| Formula | Space group | System | Functional | Remark | Result |
|---|---|---|---|---|---|
| CdSn5HgBi2Sb4 | I-4 | - | ML-r2SCAN+rVV10 | - | incompressibility 40.7 GPa |
| SrBi2Ta2O9(110) contacted by VB2(10-12) | - | - | ML-r2SCAN+rVV10 with HSE06 band edges | this method failed a lab check | n-type Schottky barrier height 0.45 eV |
| Al2HfO5 (aluminum hafnium oxide) | C2/c | - | ML-r²SCAN | - | static dielectric constant κ 17.1 |
| IrSn2/β-Ga2O3(001) interface | - | - | ML-r²SCAN | - | interface energy per unit area 1.39 J m-2 |
| BaCu2GeS4 | P3_121 | neodymium replacing copper, at the chemical potential limit most favorable to the defect | ML-r2SCAN with HSE06 band edges | further charges may be stable | ΔHf (EF = E_VBM + Eg/2) 3.15 eV |
| CaMoSeN2 | Pmc2_1 | - | ML-r²SCAN | - | effective mass of electrons 0.79 m_e |
| SbPO4 | Pnma | (010) slab | ML-r2SCAN+rVV10 | - | VBM depth below vacuum 8.22 eV |
| Mg2GaAsN4 | Pmn2_1 | magnesium-on-nitrogen antisite defect | ML-r2SCAN with HSE06 band edges | further charges may be stable | (0/+) defect level above the top of the valence band 2.60 eV |
| a-SiO2–RuTa interface | - | - | ML-r²SCAN | a learned potential made the glass; this method failed a lab check | effective work function 4.14 eV |
| Sn | P4_132 | dilute solid solution of scandium | ML-r²SCAN | - | enthalpy of solution from the pure element -0.27 eV |
| ZrGa2 on Si(001) | - | - | ML-r²SCAN | - | interface energy per unit area 0.90 J m-2 |
| intermetallic Ho2Ni2Al | Immm | - | ML-r²SCAN | - | ħω_p 3.98 eV |
| Cd(10-10)/PtS2 monolayer | - | - | ML-r2SCAN+rVV10 with HSE06 band edges | this method failed a lab check | n-type Schottky barrier height 0.72 eV |
| VPd3 on AlGaSb2(110) | - | - | ML-r2SCAN with HSE06 band edges | this method failed a lab check | n-type Schottky barrier height 0.50 eV |
| Ba(110) on a VB(111) substrate | - | - | ML-r2SCAN+rVV10 | this method failed a lab check | ideal work of separation (W_sep) 2.03 J m-2 |
| Hf6Sc3Ti2N12 (hafnium scandium titanium nitride) | I4/mmm | - | ML-r²SCAN | - | intrinsic resistivity at 300 K 24.7 μΩ-cm |
| Ga4SiO8 | C2/m | Al on Si's site, in the growth that favours it most | ML-r2SCAN with HSE06 band edges | further charges may be stable | ΔHf (EF = E_VBM + Eg/2) -0.40 eV |
| intermetallic CrRh7 | P4/mmm | (113) slab | ML-RPBE | - | WF 4.70 eV |
| Ba2MgCrO6 (barium magnesium chromium oxide) | Fm-3m | - | ML-r²SCAN | - | effective mass of holes 2.53 m_e |
| amorphous Ge52In14Se34 | - | - | ML-r2SCAN+rVV10 | a learned potential made the glass | Young's modulus 49.1 GPa |
| GaSb/a-La0.8Tm0.2O1.5 interface | - | - | ML-r2SCAN with hybrid band edges | a learned potential made the glass; this method failed a lab check; 4f levels left out | electron tunneling barrier 2.30 eV |
| CaLa2AgSnAuO9 | I-4 | - | ML-HSE | - | estimated E_gap 2.02 eV |
| ordered K2Ge0.5Si0.5Se3 | P1 | (1-11) slab, from the bulk band edges | ML-r2SCAN+rVV10 | - | VBM depth below vacuum 4.69 eV |
| Ba4MgSn11O16 (barium magnesium tin oxide) | Pm | - | ML-r2SCAN, without spin-orbit coupling, averaged at 300 K, over all directions | - | average effective mass of holes 1.20 m_e |